Learned estimates of DFT results for known or invented materials (not calculations).

When Au incorporated on the Hf sublattice in rhombohedral HfS2 in R-3m is calculated with ML-r²SCAN+rVV10 with HSE06 band edges (remark: further charges may be stable), the (1-/0) charge transition level above the VBM is 0.65 eV.